Machine-learning estimates, not calculations

| Crystal | Space group | Case | Method | E_B (neutral) [eV] |
|---|---|---|---|---|
| monoclinic HfO2 | P21/c | Ba substituting for Hf and a single Re atom replacing Hf on neighbouring sites | surrogate HSE06 | 4.42 |